Estimates for ideal, clean interfaces

formula; theory; remark; work of separation [J/m²]
dititanium nitride (110)/cobalt monogermanide (110) interface; surrogate r2SCAN+rVV10; -; 4.17
Pm-3m TbMg(100) on I4/mcm Ta2B(211); surrogate r2SCAN+rVV10; -; 3.21
Cu(111) on HfN(110) (rock salt structure); surrogate r2SCAN+rVV10; this method has passed no lab check, and failed one on pairs that react; 3.13
Sm2O2Se(01-11)/rhombohedral copper aluminum oxide (01-12) interface; surrogate r2SCAN+rVV10; -; 0.82
TmTl(111)/osmium(10-11) interface; surrogate r2SCAN+rVV10; -; 3.56
iridium oxide (101)/fcc cobalt(111) interface; surrogate r2SCAN+rVV10; -; 3.31
Sc3InN(110)/TmAu(110) interface; surrogate r2SCAN+rVV10; -; 2.12
dicalcium silicide (100)/TiPtSn(110) interface; surrogate r2SCAN+rVV10; -; 1.61
niobium monoxide (110)/Ru2B3(10-10) interface; surrogate r2SCAN+rVV10; -; 3.05
R-3 Zn2SiO4(11-20) on Pmn21 Cu2MgSiSe4(010); surrogate r2SCAN+rVV10; -; 0.49
iridium oxide (110)/RuGe(100) interface; surrogate r2SCAN+rVV10; this method failed a lab check: work of separation; 2.26
Pmmn Cu3Ge(100) on Im-3m Cr(110); surrogate r2SCAN+rVV10; -; 3.32